α-Pt2Si(100) grown on cubic LaMg(110) by ML-r2SCAN+rVV10 => work function of the film minus that of the substrate 2.01 eV
fcc Cu(111) grown on fcc Cu(111), coincidence cell 2 by ML-r2SCAN+rVV10 => work function of the film minus that of the substrate 0.01 eV
bcc Li(110) grown on rutile IrO2(100) by ML-r2SCAN+rVV10 => work function of the film minus that of the substrate -2.86 eV
cubic ScAs(100) grown on rhombohedral Pd20Te7(11-20) by ML-r2SCAN+rVV10 => work function of the film minus that of the substrate -0.48 eV
bcc Li(100) grown on tetragonal TiSb2(112) by ML-r2SCAN+rVV10 => work function of the film minus that of the substrate -1.60 eV
cubic ErSb(100) grown on fcc Al(100), coincidence cell 4 by ML-r2SCAN+rVV10 => work function of the film minus that of the substrate -0.21 eV
tetragonal TaO2(100) grown on AlB2-type ThNi2(10-11) by ML-r2SCAN+rVV10 => work function of the film minus that of the substrate 1.26 eV
hexagonal La(0001) grown on fcc Al(111) by ML-r2SCAN+rVV10 => work function of the film minus that of the substrate -0.73 eV
P21/m Pt6Si5(001) on P4/mbm Hf3Ge2(100) by ML-r2SCAN+rVV10 => work function of the film minus that of the substrate 1.73 eV
tetragonal ZrH2(101) grown on bcc Mo(110) by ML-r2SCAN+rVV10 => work function of the film minus that of the substrate -0.89 eV
tetragonal WSi2(001) grown on hexagonal Zr(10-10) by ML-r2SCAN+rVV10 => work function of the film minus that of the substrate 0.84 eV
cementite-type Cr3C(010) grown on C15 LuIr2(100) by ML-r2SCAN+rVV10 => work function of the film minus that of the substrate -0.19 eV
cubic VN(100) grown on tetragonal NbP(101) by ML-r2SCAN+rVV10 => work function of the film minus that of the substrate -0.88 eV
rhombohedral Bi(0001) grown on L21 Co2FeAl(110) by ML-r2SCAN+rVV10 => work function of the film minus that of the substrate -0.75 eV
body-centered tetragonal In(101) grown on CsCl-type ThTe(110) by ML-r2SCAN+rVV10 => work function of the film minus that of the substrate 1.35 eV
monoclinic HfTe3(001) grown on orthorhombic TiSi(001) by ML-r2SCAN+rVV10 => work function of the film minus that of the substrate 0.91 eV
rhombohedral Bi(0001) grown on cubic LaMg(100) by ML-r2SCAN+rVV10 => work function of the film minus that of the substrate 1.71 eV
cubic ScAs(100) grown on α-Pt2Si(100) by ML-r2SCAN+rVV10 => work function of the film minus that of the substrate -0.99 eV
cubic Ir(111) grown on monoclinic CoGe(100) by ML-r2SCAN+rVV10 => work function of the film minus that of the substrate 0.85 eV
tetragonal SrNb4O6(001) grown on fcc Ag(100) by ML-r2SCAN+rVV10 => work function of the film minus that of the substrate -1.53 eV
fcc Pd(100) grown on orthorhombic NbB(111) by ML-r2SCAN+rVV10 => work function of the film minus that of the substrate 0.92 eV
Fm-3m TiN(100) on P63/mmc Hf(10-10) by ML-r2SCAN+rVV10 => work function of the film minus that of the substrate -1.12 eV
cubic TiN(100) grown on tetragonal TiAl(101) by ML-r2SCAN+rVV10 => work function of the film minus that of the substrate -1.57 eV
trigonal Sb2Te(0001) grown on monoclinic TaSb2(10-1) by ML-r2SCAN+rVV10 => work function of the film minus that of the substrate -0.60 eV